Estimated by a model fitted to DFT

1. monoclinic HfO2, nearest-neighbour pair of an extra Be atom between lattice sites and one W atom in place of a host Hf atom: ML-predicted HSE06 energy gain upon W_Hf(-1) + Be_i(-1) → W_Hf–Be_i(-2) 1.05 eV
2. 4H-SiC (space group P63mc), K interstitial in the first coordination shell of a single I atom replacing C: surrogate HSE06 stabilization energy of the pair in I_C(+1) + K_i(+1) → I_C–K_i(+2) -0.06 eV